Estimated by a model fitted to DFT

- α-Al2O3 (#167), Al_O-Be_Al pair: estimated HSE06 binding energy (positive if they attract) (between neutral defects) 4.94 eV
- Ga2O3 (#12), migration of the Sr_Ga–Va_Ga pair, β-phase, q=-4: ML-predicted r²SCAN migration barrier 2.36 eV
- BN (#216), Mg_B-Sn_B pair: ML-estimated HSE06 (remark: shallow levels aren't counted) transition level above valence band (+1/0) 0.51 eV
- zircon-type ZrSiO4, Al_Si-K_i pair: ML-estimated HSE06 binding energy (positive if they attract) (between neutral defects) 6.21 eV
- wurtzite AlN, I_N-Mn_Al pair: estimated HSE06 (remark: shallow levels aren't counted) transition level above valence band (0/-1) 4.96 eV
- bixbyite In2O3 (#206), Hf-on-In substitution adjacent to the vanadium interstitial: surrogate HSE06 binding energy (positive if they attract) (between neutral defects) -0.36 eV
- cubic Sc2O3, Al_Sc-S_O pair: ML-estimated HSE06 binding energy (positive if they attract) (Al_Sc(0) + S_O(0) → Al_Sc–S_O(0)) 0.96 eV
- Ge-I, O_Ge-O_i pair: ML-predicted HSE06 binding energy (positive if they attract) (Fermi level at mid-gap) 1.2 eV
- SiC (F-43m), W migration by the interstitial mechanism, 3C, charge +6: estimated HSE06 migration barrier 3.32 eV
- c-Si, P_Si-C_i pair: estimated HSE06 (remark: shallow levels aren't counted) transition level above valence band (0/-1) 0.89 eV
- B4 ZnO, Y_Zn-Ni_i pair: surrogate HSE06 binding energy (positive if they attract) (Y_Zn(+1) + Ni_i(+1) → Y_Zn–Ni_i(+2)) -0.49 eV
- C (#227), Se_C-H_i pair: ML-estimated HSE06 binding energy (positive if they attract) (Se_C(+1) + H_i(0) → Se_C–H_i(+1)) 2.69 eV
- wurtzite BeO (#186), Ti_Be-Cr_i pair: ML-estimated HSE06 binding energy (positive if they attract) (between neutral defects) 1.65 eV
- 2H-WSe2, Al_W-C_Se pair: ML-HSE06 binding energy (positive if they attract) (Al_W(0) + C_Se(0) → Al_W–C_Se(0)) 0.5 eV
- tetragonal SrTiO3 (#140), Fe_Ti-Mn_Ti pair: ML-predicted HSE06 (remark: shallow levels aren't counted) transition level above valence band (+2/+1) 0.65 eV
- Al (#225), migration of the Be_Al–Va_Al pair, fcc: estimated r²SCAN migration barrier 1.17 eV
- ZrO2 (#14), migration of the Se_O–Va_O pair, monoclinic, q=0: ML-estimated r²SCAN migration barrier 2.82 eV
- Ir (#225), migration of the F interstitial, fcc: estimated r²SCAN migration barrier 1.65 eV
- HfZrO4 (Pc), P on O's site next to Ti on Zr's site, an ordered alloy: ML-estimated HSE06 binding energy (positive if they attract) (P_O(-1) + Ti_Zr(-2) → P_O–Ti_Zr(-3)) -0.04 eV
- periclase (MgO), Sr-on-Mg substitution adjacent to the vanadium interstitial: estimated HSE06 binding energy (positive if they attract) (between neutral defects) 0.31 eV
- 2H-MoS2, Al_Mo-Al_Mo pair: ML-predicted HSE06 binding energy (positive if they attract) (Fermi level at the valence band's top) 0.24 eV
- HfSiO4 (#141), migration of the N_O–Va_O pair, zircon-type, q=+3: surrogate r²SCAN migration barrier 2.13 eV
- zinc-blende SiGe (F-43m), Sn on Ge's site next to interstitial N, an ordered alloy: surrogate HSE06 binding energy (positive if they attract) (between neutral defects) 0.17 eV
- GeO2 (P3121), W migration by the interstitial mechanism, α-quartz, charge +1: ML-estimated HSE06 migration barrier 1.45 eV
- zinc-blende InP, Li_In-N_i pair: ML-estimated HSE06 binding energy (positive if they attract) (Li_In(0) + N_i(+1) → Li_In–N_i(+1)) 1.6 eV
- alpha-GaN, La_Ga-Be_i pair: surrogate HSE06 binding energy (positive if they attract) (La_Ga(0) + Be_i(+2) → La_Ga–Be_i(+2)) 0.41 eV
- B3 AlAs, Ta_Al-Cl_i pair: surrogate HSE06 binding energy (positive if they attract) (Ta_Al(0) + Cl_i(+1) → Ta_Al–Cl_i(+1)) 1.09 eV
- GaP (#216), migration of the Br_P–Va_P pair, zinc-blende, q=-1: ML-estimated HSE06 migration barrier 2.92 eV
- α-quartz SiO2 (#154), Ca_Si-Nb_Si pair: ML-estimated HSE06 (remark: shallow levels aren't counted) transition level above valence band (0/-1) 2.49 eV
- La2O3 (#164), migration of the C interstitial, hexagonal, q=0: ML-estimated r²SCAN migration barrier 1.54 eV
- zinc-blende GaAs (#216), Ta_Ga-Li_i pair: ML-estimated HSE06 binding energy (positive if they attract) (Ta_Ga(+1) + Li_i(+1) → Ta_Ga–Li_i(+2)) -0.22 eV
- HfO2 (#29), Fe_Hf-Si_Hf pair: estimated HSE06 binding energy (positive if they attract) (Fe_Hf(-2) + Si_Hf(-2) → Fe_Hf–Si_Hf(-4)) -0.23 eV